Machine-learning estimates, not calculations

P-3m1 CaO2H2(0001)/R3m InSe(0001) interface | ML-predicted r2SCAN+rVV10 | work of separation 0.2 J/m²
Fm-3m Li2Te(111)/Fm-3m CeO2(111) interface | ML-predicted r2SCAN+rVV10 | work of separation 0.68 J/m²